Neural-network predictions for possibly hypothetical materials (not simulated directly):

Q: What does ML-DFT-r2SCAN give for Sn₅Y₆ in Ibam?
A: The SOC-corrected cohesive energy is 4.5 eV/atom.

Q: What does ML-r2SCAN+rVV10 give for PdBiScSe₃ in Cmcm?
A: The SOC-corrected cohesive energy is 4.0 eV/atom.

Task: estimate the ML-r2SCAN+rVV10 result for In₁₃La₁₂Se₅ in P4mm.
Answer: SOC-corrected cohesive energy 4.4 eV/atom

Task: estimate the ML-DFT-r2SCAN result for Ni₆MgSb in Fm-3m.
Answer: SOC-corrected cohesive energy 4.0 eV/atom